Estimates, from a fitted model

Columns: ML-estimated photoelectric work function [electron-volts]; ML-estimated Debye temperature θ_D [K]
Ba3HfS4: 2.26 231
PrTe2.935B2.935: 4.32 250
Gd0.9As0.1HBr2: 4.25 181
sodium copper sulfide (NaCu2S4): 5.14 249
Sm4Y2CoO10: 3.73 422
AgY(InSe3)2: 5.17 187
rubidium thallium lead bromide (Rb3Tl3Pb4Br14): 4.37 110
lanthanum calcium boride (La0.3Ca0.7B6): 2.60 885